SeTe in P1, interstitial H, at the allowed chemical potentials that minimize its formation energy by ML-r²SCAN+rVV10 with HSE06 band edges (remark: further charges may be stable) => formation energy with Fermi level at valence band top (charge 0) 1.84 eV
Cu2S4ZnZr in I-42m, Ir substitutional on S, at the allowed chemical potentials that minimize its formation energy by ML-r²SCAN+rVV10 with HSE06 band edges (remark: further charges may be stable) => formation energy with Fermi level at valence band top (charge 0) 3.10 eV